Within ML-r2SCAN+rVV10, the Sr₃Sc₂(1 0 5) surface (I4/mmm) is found to have a work function of 2.87 eV.
Within ML-r2SCAN+rVV10, the Na₃HfGe₄Bi₁₄(1 1 1) surface (Pmm2) is found to have a work function of 3.95 eV.